Learned estimates of DFT results (not simulated directly).

formula & symmetry & method & remark & electronic band gap at the r2SCAN level without SOC [eV] \\
\hline
Tl3Te2Pt2I2Cl5 & Immm, #71 & ML-r²SCAN & - & 0.7 \\
Cs4Ca4SiAuCl7 & P21/c, #14 & ML-r²SCAN & - & 0.9 \\
BaRaAcNbO6 & P6322 & ML-r²SCAN & - & 3.4 \\
Sc2CaTe2S2 & P1, #1 & ML-r²SCAN & - & 0.9 \\
Rb2Se & Pnma, #62 & ML-r²SCAN & - & 2.3 \\
AgLaF9 & I4/m & ML-r²SCAN & - & 1.0 \\
Sn2PdRuTi2 & I-42d, #122 & ML-r²SCAN & - & 0.6 \\
InBr2F & Immm, #71 & ML-r²SCAN & - & 3.1 \\
CrHfO8Se & P1, #1 & ML-r²SCAN & - & 2.6 \\
Zn3Mn3Zr2Se5S5 & R-3m, #166 & ML-r²SCAN & - & 0.5 \\
C26H38N6S2 & P-1 & ML-r²SCAN & - & 3.4 \\
ZnPdGeO5 & C2/c & ML-r²SCAN & - & 0.6 \\
KRb2Ta3V6O24 & C2/m & ML-r²SCAN & - & 2.8 \\
Mn4Ta3Nd3Ca2O18 & F222, #22 & ML-r²SCAN & 4f levels left out & 2.1 \\
NaSnLaS3 & P21/m & ML-r²SCAN & - & 1.6 \\
CrMnYLiO7 & Cm, #8 & ML-r²SCAN & - & 1.1 \\